# Learned estimates of DFT results for possibly hypothetical materials (not calculations)

crystal  space group  method  cohesive energy with spin-orbit coupling [eV/atom]
Mg4AsTe2I  I-42m, no. 121  ML-r²SCAN+rVV10  2.90